# Output of a DFT surrogate for real and hypothetical materials (not calculations)

Within ML-HSE06 with spin–orbit coupling, the InP–In0.0625Ga0.9375As0.375Sb0.625 heterointerface grown on In0.375Al0.625As(001) (remark: this method failed a lab check) is found to have a valence band lineup (InP measured from In0.0625Ga0.9375As0.375Sb0.625) of -1.02 eV.